Surrogate-model predictions

At the ML-r²SCAN+rVV10 level, Ta<sub>2</sub>Ni (110) [I4/mcm]/LuMg (100) [Pm-3m] shows an ideal work of separation of 3.7 J/m^2. According to ML-r²SCAN+rVV10, a film of Pd (111) on PdSi (011) (remark: this method has passed no lab check, and failed one on pairs that react) has an ideal work of separation of 3.8 J/m^2. At the ML-r²SCAN+rVV10 level, I4/mmm In(101) on P-3m1 MgBe2N2(0001) (remark: this method failed a lab check: work of separation) shows an ideal work of separation of 0.4 J/m^2. According to ML-r²SCAN+rVV10, a film of Ba (110) on ScB<sub>2</sub> (10−11) (remark: this method has passed no lab check, and failed one on pairs that react) has an ideal work of separation of 1.5 J/m^2. At the ML-r²SCAN+rVV10 level, P6/mmm YGa2(10-11) on Cmcm TaB(001) shows an ideal work of separation of 3 J/m^2. At the ML-r²SCAN+rVV10 level, LiRhO<sub>2</sub> (0001) [R-3m]/Ta<sub>3</sub>N<sub>5</sub> (001) [Cmcm] shows an ideal work of separation of 2 J/m^2. At the ML-r²SCAN+rVV10 level, Pm-3m ZrRh3(110) on P4mm BaTiO3(110) (remark: this method failed a lab check: work of separation) shows an ideal work of separation of 2.1 J/m^2. According to ML-r²SCAN+rVV10, Cu<sub>15</sub>Si<sub>4</sub> (100) [I-43d]/RuIn<sub>3</sub> (001) [P4<sub>2</sub>/mnm] (remark: this method failed a lab check: work of separation) has an ideal work of separation of 2.3 J/m^2. At the ML-r²SCAN+rVV10 level, SrMnO<sub>3</sub> (111) [Pm-3m]/Si<sub>2</sub>N<sub>2</sub>O (110) [Cmc2<sub>1</sub>] shows an ideal work of separation of 2.4 J/m^2. At the ML-r²SCAN+rVV10 level, P63/mcm Ta5N6(0001) on P63/mmc AuSn(10-11) shows an ideal work of separation of 2.2 J/m^2. At the ML-r²SCAN+rVV10 level, P4/mbm RbAlF4(001) on Pbca HfO2(001) shows an ideal work of separation of 0.3 J/m^2. At the ML-r²SCAN+rVV10 level, ZnTe (110) [F-43m]/GdAlO<sub>3</sub> (100) [Pnma] shows an ideal work of separation of 0.4 J/m^2. At the ML-r²SCAN+rVV10 level, AlTi<sub>4</sub>N<sub>3</sub> (0001) [P6<sub>3</sub>/mmc]/CaF<sub>2</sub> (110) [Fm-3m] (remark: this method failed a lab check: work of separation) shows an ideal work of separation of 0.7 J/m^2. According to ML-r²SCAN+rVV10, Pt<sub>3</sub>Si (10-1) [C2/m]/Hf<sub>5</sub>Si<sub>3</sub> (10-10) [P6<sub>3</sub>/mcm] has an ideal work of separation of 5.2 J/m^2. According to ML-r²SCAN+rVV10, Cmcm CaTi2O4(001) on Im-3m Na(100) has an ideal work of separation of 0.6 J/m^2. At the ML-r²SCAN+rVV10 level, Fe<sub>4</sub>N (110) [Pm-3m]/Ir<sub>2</sub>Si (010) [Pnma] shows an ideal work of separation of 4.6 J/m^2. According to ML-r²SCAN+rVV10, Nb<sub>5</sub>Se<sub>4</sub> (110) [I4/m]/HfRu (111) [Pm-3m] has an ideal work of separation of 2.4 J/m^2. At the ML-r²SCAN+rVV10 level, ScGe<sub>2</sub> (001) [Cmcm]/YB<sub>12</sub> (100) [Fm-3m] shows an ideal work of separation of 2.4 J/m^2. According to ML-r²SCAN+rVV10, P6/mmm ThIr5(10-10) on Fm-3m Co2FeAl(111) has an ideal work of separation of 4.7 J/m^2. According to ML-r²SCAN+rVV10, TaSi<sub>2</sub> (0001) [P6<sub>4</sub>22]/Ag (110) [Fm-3m] has an ideal work of separation of 2.4 J/m^2. According to ML-r²SCAN+rVV10, Nb<sub>3</sub>S<sub>4</sub> (10-10) [P6<sub>3</sub>/m]/Pb<sub>2</sub>ZrTiO<sub>6</sub> (100) [I4mm] [perovskite (110)] (remark: this method failed a lab check: work of separation) has an ideal work of separation of 1.5 J/m^2. At the ML-r²SCAN+rVV10 level, YGe (001) [Cmcm]/Al (100) [Fm-3m] shows an ideal work of separation of 1.7 J/m^2. At the ML-r²SCAN+rVV10 level, Pm-3n Cr3Si(110) on Pm-3m TmTl(111) shows an ideal work of separation of 3.2 J/m^2. According to ML-r²SCAN+rVV10, Cu<sub>2</sub>WS<sub>4</sub> (001) [I-42m]/ZnO (10-10) [P6<sub>3</sub>mc] has an ideal work of separation of 0.4 J/m^2.